Estimates, from a fitted model

Columns: ML-estimated band gap [eV]; ML-estimated formation energy [eV/at.]; ML-estimated Debye temperature θ_D [K]; ML-estimated highest phonon frequency [cm⁻¹]; ML-estimated shear modulus [GPa]
Sn0.89Ge0.11Se | 0.85 -0.42 190 194 17
PSe0.8S0.2 | 2.33 -0.15 180 548 8
K3PtH14VO13 | 2.85 -1.33 310 2817 13
Rb2La4ZrSe9 | 1.86 -2.02 200 243 20
Bi2Ag2Al2Br8O3 | 2.58 -1.25 130 738 8
Te2V2O8.73S0.27 | 1.99 -1.79 380 967 39
Bi2TeBr2O11 | 3.36 -0.62 240 833 24
Rb3As1.2Bi0.8Cl9 | 2.73 -1.47 170 336 8
Cs3Sb0.7Bi1.3I9 | 1.85 -0.99 110 164 6.7
Yb2BaO4 | 4.36 -3.55 350 596 59
NiFeGdCaO5 [P4/mmm] | 2.07 -2.56 440 720 69
Ca0.4Mn0.6SiN2 | 3.26 -1.23 670 991 90
CdCs2Se8 | 1.89 -0.57 140 263 8
manganese(III) oxychloride (MnOCl) | 2.06 -1.70 280 714 20
CsSn2Br3.75Cl1.25 | 3.41 -1.23 130 215 7.8
TaH2CO3K3 [C2/c] | 3.68 -1.54 260 2235 16
Sb2S0.44Se2.56 | 1.19 -0.26 180 262 15
La0.77Y0.23H3 | 2.08 -0.61 420 1588 44
Cs2SbHgBr6 | 2.04 -1.20 130 190 9
BaAu2O2 | 2.83 -1.27 170 546 19
Cu2ZnSn0.12Si0.88S4 | 2.66 -0.69 350 525 34
Cs0.3Rb0.7YGeS4 | 3.14 -1.49 220 444 15
CdCs2S6Se2 | 2.37 -0.64 160 444 9
Ba2IN [R-3m] | 1.87 -1.33 160 347 17
In2P3I3O18 | 4.32 -1.55 300 1151 25
Cu1.18Ag0.75Zn0.98Si1.03Se4 | 2.22 -0.50 240 427 25
TaSmSr2O6 | 4.44 -3.45 410 780 71
VCuNaO4 | 2.00 -1.96 430 882 35
BaTi0.6Zr0.4O3 | 3.21 -3.54 500 687 100
MgErO3 | 5.61 -3.38 500 649 90
MoPrN3 | 1.15 -1.00 430 839 76
GdH2BrO5 | 4.95 -1.41 300 2004 23